Note: every value here is a machine-learned estimate of the named method's result; none was calculated or measured. Some random noise has been added.

Density functional theory with ML-predicted r2SCAN meta-GGA puts the segregation energy (dopant energy at the best interface site minus that inside the semiconductor) for a substitutional N atom at an interface site in the Sr5Ge3 (relaxed from COD 8101451)/Ge(110) stack (remark: an idealized interface) at about -2.4 eV.
The ML-predicted HSE06 hybrid DFT interstitial trapping energy (energy before capture minus energy after, neutral charge states throughout) for the defect in diamond cubic Si (Fd-3m) made by adding a single F interstitial to the In2V cluster is about 2.4 eV.
Checked the ML-predicted r2SCAN meta-GGA segregation energy (final minus initial energy as the dopant leaves the semiconductor interior for the best interface site) for Sb at a site normally held by Si where amorphous Ca0.8Ge0.2O1.2 meets SiGe(001) (remark: an idealized interface; a learned potential made the glass) and got -0.1 eV.
Question: For the Vac_O-P_O associate in theta-aluminum oxide, what is the binding energy for neutral pair from neutral constituents (> 0 is attractive) in ML-predicted HSE06 hybrid DFT? Answer: about 3.12 eV.
